Surrogate-model predictions for materials that may not exist (not simulated directly).

formula	symmetry	case	functional	ionization energy [eV]
TiBO3	R-3c	(10-14) surface	ML-r2SCAN	4.0